Estimates from a network trained on simulations for real and hypothetical materials:

Formula & Space group & Theory & ρλ [×10⁻¹⁶ Ω m²] \\
\hline
Mn₃Fe₂B₄As₂ & I4/m & ML-r²SCAN & 24.9 \\
Zn₂In & P3̄m1 & ML-r²SCAN & 8.4 \\
TmFe₂Au₂ & I4/mmm & ML-r²SCAN & 14.6 \\
Y₅Tl₃ & I4/mcm & ML-r²SCAN & 56.9 \\
SrFeGe₂ & C2/m & ML-r²SCAN & 31.5 \\
Ba₆CaCu & C2/m & ML-r²SCAN & 51.9 \\
CaRu₂Ga₃ & Cmcm & ML-r²SCAN & 18.4 \\
Eu₃Ir₄Sb₄ & Immm & ML-r²SCAN & 27.1 \\
Tm₅Ge₃Te & P6₃/mcm & ML-r²SCAN & 44.6 \\
Ir₂ZrSi & I4/m & ML-r²SCAN & 28.6 \\
NpCu₂Ge₂ & I4/mmm & ML-r²SCAN & 23.3 \\
Sc2ZnIn9 & P4/mmm & ML-r²SCAN & 14.1 \\